# Output of a DFT surrogate for known or invented materials

Ra2GaTiPo5 (Cmc21) by ML-r2SCAN+rVV10 → mean electron effective mass 0.61 electron masses